Calculated results with some random noise added

formula & system & method & remark & result \\
\hline
polar orthorhombic HfO2 & Ta_Hf-Zr_Hf pair & approximate HSE06 & some electrons of Ta_Hf–Zr_Hf(-4) may be the host's own & transition level above valence band (-3/-4) 4.91 eV \\
Al2O3 & +1 state of the Li interstitial, θ-phase & approximate HSE06 & - & long-range migration barrier (along [0 1 0]) 0.11 eV \\
diamond cubic Si & Al substituting for Si adjacent to Sn at a site normally held by Si & approximate HSE06 & Al_Si–Sn_Si(0) may not be converged & binding energy with the Fermi level at the valence band's top 0.24 eV \\
zinc-blende SiC & first-neighbour pair formed by H at an interstitial site and a single P atom replacing Si & approximate HSE06 & - & location of ε(+2/0) above the valence band edge 1.95 eV \\